compound & symmetry & case & functional & remark & result \\
\hline
amorphous B75Si14Fe11 at 2.611 g/cm³ & - & - & ML-r2SCAN+rVV10 & a learned potential made the glass & ΔEf 0.22 eV/atom \\
Cr4Co3Ir15Rh3 & P4/mmm & - & ML-r²SCAN & - & E_f -0.11 eV/atom \\
monoclinic intermetallic Ba3Sr2Zn10 & Pc, no. 7 & - & ML-r²SCAN & - & E_f -0.22 eV/atom \\
two-layer WAg2S4 & - & - & ML-r2SCAN+rVV10 & this method failed a lab check & work of adhesion 0.235 J/m2 \\
Li8Ge2TeSe7 & Pmn21 & - & ML-r2SCAN+rVV10 & - & bulk modulus 30.4 GPa \\
amorphous HfO2 covered by CuRe, with 4.5 O/nm² at the interface & - & - & ML-r²SCAN & a learned potential made the glass; this method failed a lab check & effective work function (EWF) 4.80 eV \\
rhombohedral Ba2 La1 O6 Sb1 & R-3, no. 148 & W incorporated on the Sb sublattice (W_Sb) & ML-r2SCAN with HSE06 band edges & further charges may be stable & (0/−1) acceptor level above the valence band 4.55 eV \\
YNiPd2 & P4/mmm & (103) surface & ML-PBEsol & - & E_surf 1.66 J/m2 \\